{"compound": "ZrPdPtAu", "space_group": "#119", "method": "ML-r2SCAN", "bulk modulus [GPa]": 197}
{"compound": "BaMn(BO₃)₂", "space_group": "#167", "method": "ML-r2SCAN", "estimated bandgap energy [eV]": 2.18}
{"compound": "Mn2Rh3Bi", "space_group": "P63/mmc", "method": "ML-r2SCAN", "bulk modulus [GPa]": 149}
{"compound": "MnAl2", "space_group": "P63/mmc", "method": "ML-r2SCAN", "modulus of elasticity in shear [GPa]": 69}
{"compound": "S₈₃Si₉Te₈ glass", "method": "an ML model of a learned potential", "density [g/cm3]": 2.26}
{"compound": "Sm(YO₃)₃·6H₂O", "space_group": "#2", "method": "ML-r2SCAN+rVV10", "valence-band hole effective mass [m₀]": 8.5}
{"compound": "Sc6Mg2C", "space_group": "Fm-3m", "method": "ML-r2SCAN", "electrical resistivity at 300 K [μΩ cm]": 86}
{"compound": "Cr₄GeS₈", "space_group": "#216", "system": "vacant S site (Va_S), in the growth limit that most favours this defect", "method": "ML-r2SCAN+rVV10 with HSE06 band edges", "remark": "further charges may be stable", "formation energy with the Fermi level at midgap [eV]": 1.25}
{"compound": "ZrSb₂O₇", "space_group": "#15", "method": "ML-r2SCAN", "estimated bandgap energy [eV]": 2.61}
{"compound": "Ni6RuZn", "space_group": "I41/amd", "system": "(102) surface", "method": "ML-r2SCAN", "workfunction [eV]": 4.83}
{"compound": "H₂₁C₁₅N₁₁", "space_group": "#14", "method": "ML-r2SCAN", "modulus of elasticity in shear [GPa]": 5.7}
{"compound": "Zn0.25Mg0.75Se/In0.25Al0.75As0.875P0.125 on Ge(110)", "method": "ML-HSE06+SOC", "remark": "this method failed a lab check", "CBO (In₀.₂₅Al₀.₇₅As₀.₈₇₅P₀.₁₂₅ relative to Zn₀.₂₅Mg₀.₇₅Se) [eV]": -0.09}